F-43m SiC(110) on Imma Zn2SnO4(101) [spinel (111)] / ML-r2SCAN+rVV10 with HSE06 band edges / valence offset (film less substrate) 1.75 eV
LuHf3Zr6N9 (space group Pm-3m) / ML-r²SCAN / bulk modulus 252 GPa
Li4PdP2S8 (space group P-1) / ML-r²SCAN / predicted band gap 1.86 eV
O9Te2Y2 (space group Pbcn, no. 60) / ML-HSE / predicted band gap 4.13 eV